Surrogate-model predictions

## α-Al2O3, N substituting for O as a nearest neighbour of the Se_O substitutional defect
ML-estimated HSE06 results
remark: shallow levels aren't counted
transition level above valence band (+5/+3): 0.2 eV

## bulk 2H-WSe2, F_Se substitutional defect adjacent to one F atom in an interstitial position
estimated HSE06 results
remark: shallow levels aren't counted
transition level above valence band (0/-1): 1.42 eV

## Cu2O (space group Pn-3m), sodium replacing a copper atom paired with silicon replacing a copper atom
surrogate HSE06 results
remark: shallow levels aren't counted
E(0/-1) − E_VBM: 1.87 eV

## zinc-blende GaAs (space group F-43m), Ga on the As sublattice next to a single C atom replacing As
estimated HSE06 results
remark: shallow levels aren't counted
transition level above valence band (0/-1): 0.44 eV